Calculated results with some random noise added

According to approximate r2SCAN meta-GGA, interstitial argon diffusion in anatase TiO2 (neutral) has a migration barrier (in all three dimensions) of 0.6 eV.

At the approximate r2SCAN meta-GGA level, Al migration by the vacancy mechanism in Ru (space group P63/mmc) (hcp, on Ru's site, paired with a vacancy of Ru) shows a migration barrier (in all three dimensions) of 2.26 eV.

At the approximate r2SCAN meta-GGA level, Mn migration by the vacancy mechanism in ZrN (space group Fm-3m) (rock-salt, on Zr's site, paired with a vacancy of Zr) (remark: The lowest form has the vacancy as far from the guest as the definition allows, so they may repel, and be kept together only by the definition) shows a migration barrier (in all three dimensions) of 3.62 eV.

At the approximate HSE06 hybrid DFT level, interstitial hafnium diffusion in GaAs (+1 charge state, unpaired electrons: 3) (remark: The search reached its limit of time before it had tried every likely hop, so a lower path is likelier than usual; If the spin changes on the way, to 1 unpaired electrons, the barrier in r2SCAN could be as low as 0.88 eV) shows a migration barrier (in all three dimensions) of 1.91 eV.

At the approximate HSE06 hybrid DFT level, Sb migration by the interstitial mechanism in WS2 (space group P63/mmc) (bulk 2H, charge 0, unpaired electrons: 1) (remark: r2SCAN's barrier changed by -0.34 eV from the smaller supercell to the larger, so it may not be converged in the cell's size) shows a migration barrier (within the (0 0 1) plane) of 1.01 eV.

According to approximate r2SCAN meta-GGA, interstitial gold diffusion in Si (+1 charge state) has a migration barrier (in all three dimensions) of 0 eV.

According to approximate r2SCAN meta-GGA, interstitial palladium diffusion in hexagonal BN (neutral) has a migration barrier (within the (0 0 1) plane) of 0.03 eV.

At the approximate r2SCAN meta-GGA level, v(Ti)-mediated Ge(Ti) diffusion in hcp Ti shows a migration barrier (within the (0 0 1) plane) of 0.8 eV.

At the approximate r2SCAN meta-GGA level, C migration by the interstitial mechanism in In2O3 (space group Ia-3) (bixbyite, charge +4) shows a migration barrier (in all three dimensions) of 1.7 eV.

According to approximate HSE06 hybrid DFT, interstitial copper diffusion in orthorhombic Si2N2O (+1 charge state) has a migration barrier (along [0 0 1]) of 0.26 eV.

According to approximate HSE06 hybrid DFT, interstitial gold diffusion in orthorhombic YF3 (+3 charge state) has a migration barrier (in all three dimensions) of 1.59 eV.

At the approximate r2SCAN meta-GGA level, v(Ni)-mediated Nb(Ni) diffusion in Ni shows a migration barrier (in all three dimensions) of 1.79 eV.

According to approximate r2SCAN meta-GGA, v(C)-mediated N(C) diffusion in rocksalt TiC has a migration barrier (in all three dimensions) of 3.84 eV.

At the approximate r2SCAN meta-GGA level, v(N)-mediated C(N) diffusion in WC-type TaN shows a migration barrier (within the (0 0 1) plane) of 4.53 eV.

According to approximate HSE06 hybrid DFT, interstitial phosphorus diffusion in α-quartz SiO2 (+1 charge state) (remark: The lowest form's or the saddle's largest moves, in the smaller cell and then in HSE06, add up to over 0.8 Å, so HSE06's value is less sure) has a migration barrier (along [0 0 1]) of 1.05 eV.

At the approximate HSE06 hybrid DFT level, interstitial nitrogen diffusion in 4H-SiC (-1 charge state) shows a migration barrier (within the (0 0 1) plane) of 2.31 eV.